Estimates from a network trained on simulations for possibly hypothetical materials (not simulated directly)

compound & space group & system & theory & remark & result \\
\hline
AgIn$_{3}$As$_{2}$Te$_{2}$ & P$\bar{4}$m2 & interstitial H atom (H$_{i}$) & an ML model of the study of a defect (r2SCAN+rVV10, against HSE06's band edges) & further charges may be stable & defect formation energy E$_{f}$ (E$_{F}$ at midgap, most favorable chemical potentials) 1.41 eV \\
Ta$_{2}$RuPtSn$_{2}$ & I$\bar{4}$2d & N on the Sn site (N$_{Sn}$), optimal growth conditions for forming the defect & ML-r2SCAN with HSE06 band edges & further charges may be stable & midgap formation energy 6.20 eV \\
Cu$_{16}$Si$_{7}$MoO$_{27}$ & C2/m & La on the Si site (La$_{Si}$), optimal growth conditions for forming the defect & ML-r2SCAN with HSE06 band edges & further charges may be stable & midgap formation energy 2.71 eV \\
C$_{6}$H$_{10}$MnN$_{8}$O & P$\bar{1}$ & Ga on the C site (Ga$_{C}$), optimal growth conditions for forming the defect & ML-r2SCAN+rVV10 with HSE06 band edges & further charges may be stable & midgap formation energy 2.85 eV \\